Estimated by a model fitted to DFT

{"formula": "TiSi(001) (Pnma)/TiAl(101) (P4/mmm)", "xc": "ML-r2SCAN+rVV10", "work of separation (WoS) [J/m2]": 3.08}
{"formula": "GaS(0001) (P63/mmc)/KO(111) (Cmce)", "xc": "ML-r2SCAN+rVV10", "work of separation (WoS) [J/m2]": 0.26}
{"formula": "MgSe2(110) (Pa-3)/Si3Ge(112) (P-4m2) [diamond structure (110)]", "xc": "ML-r2SCAN+rVV10", "work of separation (WoS) [J/m2]": 1.4}
{"formula": "PdTe(0001) (P63/mmc)/HfSe3(001) (P21/m)", "xc": "ML-r2SCAN+rVV10", "remark": "this method failed a lab check: work of separation", "work of separation (WoS) [J/m2]": 0.71}
{"formula": "P4/mmm NbRu(111) on Pna21 ZnGeN2(010)", "xc": "ML-r2SCAN+rVV10", "remark": "this method failed a lab check: work of separation", "work of separation (WoS) [J/m2]": 3.64}
{"formula": "Fm-3m LuS(100) on Pnma YFeO3(001)", "xc": "ML-r2SCAN+rVV10", "remark": "this method failed a lab check: work of separation", "work of separation (WoS) [J/m2]": 2.76}
{"formula": "Cu2HgGeS4(110) (I-42m)/Sc2S3(001) (Fddd)", "xc": "ML-r2SCAN+rVV10", "work of separation (WoS) [J/m2]": 0.9}
{"formula": "CoGe(100) (C2/m)/Sb2Te2Se(0001) (R-3m)", "xc": "ML-r2SCAN+rVV10", "remark": "this method failed a lab check: work of separation", "work of separation (WoS) [J/m2]": 0.92}
{"formula": "Co2Si(100) (Pnma)/TaO2(110) (P42/mnm)", "xc": "ML-r2SCAN+rVV10", "work of separation (WoS) [J/m2]": 2.41}
{"formula": "R-3 TiNb3O6(10-11) on Fddd Sc2Se3(001)", "xc": "ML-r2SCAN+rVV10", "work of separation (WoS) [J/m2]": 1.17}
{"formula": "ZrNi3(10-10) (P63/mmc)/Ti3InN(100) (Pm-3m)", "xc": "ML-r2SCAN+rVV10", "work of separation (WoS) [J/m2]": 4.07}
{"formula": "ZrMo2(111) (Fd-3m)/ZrIr3(111) (Pm-3m)", "xc": "ML-r2SCAN+rVV10", "work of separation (WoS) [J/m2]": 5.67}
{"formula": "Ta(110) (Im-3m)/Y2Si2O7(010) (C2/m)", "xc": "ML-r2SCAN+rVV10", "remark": "this method failed a lab check: work of separation", "work of separation (WoS) [J/m2]": 1.39}
{"formula": "I41/a HfGeO4(001) on P21 HfZrO4(001) [ferroelectric hafnia (100)]", "xc": "ML-r2SCAN+rVV10", "work of separation (WoS) [J/m2]": 3.49}
{"formula": "AgLaOS(102) (P4/nmm)/InP(100) (F-43m)", "xc": "ML-r2SCAN+rVV10", "work of separation (WoS) [J/m2]": 1.17}
{"formula": "W2B(101) (I4/mcm)/Ti2InN(0001) (P63/mmc)", "xc": "ML-r2SCAN+rVV10", "work of separation (WoS) [J/m2]": 5.4}